# Properties predicted by machine learning for possibly hypothetical materials (not calculations)

SrAgP in P2/c by ML-r2SCAN => B_0 58 GPa
Ni11Sr(NO3)2(OH)14F8 in P1 by ML-r2SCAN+rVV10 => B_0 60 GPa
HfMnRh2 in P4/mmm by ML-PBEsol => B_0 193 GPa
CaY2MgGa2Se8 in P21 by ML-r2SCAN+rVV10 => B_0 49.7 GPa
C20H32CdN4O6S2 in P-1 by ML-r2SCAN+rVV10 => B_0 15.2 GPa
Th(CN2)2 in Fddd by ML-r2SCAN => B_0 131 GPa
Gd3Ag3ZrSe8 in R-3m by ML-r2SCAN+rVV10 => B_0 56 GPa
Ti3Nb3Al2Fe6Sb6 in Imm2 by ML-r2SCAN => B_0 136 GPa